Values estimated by a neural network (not first-principles results)

Zr15Ge12Sb5 (I4/mcm)
functional: ML-r²SCAN, quasi-harmonic to first order
r²SCAN orientation-averaged coefficient of linear thermal expansion at room temperature: 10.1 ×10⁻⁶ K⁻¹

BaHfxSn1−xO3 (x = 0.75)/BaSnxTi1−xO3 (x = 0.25) (substrate: CaTiO3(001))
functional: an ML model of a dielectric-dependent hybrid + spin-orbit coupling
remark: this method failed a lab check
conduction band offset Ec(BaSn0.25Ti0.75O3) − Ec(BaHf0.75Sn0.25O3): -2.24 eV